Surrogate-model predictions

4H-SiC [P63mc], C monovacancy immediately neighbouring Ge on the C sublattice; ML-estimated HSE06; pair binding energy at total charge -2: 1.33 eV
HfZrO4 [Pc], H_i interstitial beside substitutional tantalum on the zirconium sublattice, an ordered alloy; estimated HSE06; binding energy (attraction positive) for Ta_Zr(-3) + H_i(-1) → Ta_Zr–H_i(-4): 0.12 eV
CaF2 [Fm-3m], complex of Mn substituting for Ca and C on the F sublattice at nearest-neighbour separation; ML-predicted HSE06; energy released by the reaction C_F(0) + Mn_Ca(0) → C_F–Mn_Ca(0): 2.04 eV
anatase TiO2 [I41/amd], La_Ti-V_Ti pair; ML-estimated HSE06; complex binding energy with E_F at the host's own trapped hole's level: 1.12 eV
SiGe, ordered as zinc blende (the real alloy is random), B on Si's site next to Be on Si's site; ML-predicted HSE06; binding energy evaluated at the conduction band's bottom: -0.69 eV
monoclinic ZrO2 [P21/c], Li_Zr-Ta_Zr complex; ML-estimated HSE06; energy lowering upon pairing, Li_Zr(+1) + Ta_Zr(+1) → Li_Zr–Ta_Zr(+2): 0.02 eV
wurtzite AlN, nearest-neighbour pair of Si on the N sublattice and substitutional Zn on the Al site; estimated HSE06; association energy for Si_N(0) + Zn_Al(-1) → Si_N–Zn_Al(-1): 0.59 eV
beta-Si3N4, Sr_Si-Fe_i pair; ML-HSE06; complex binding energy for total charge -2: 0.61 eV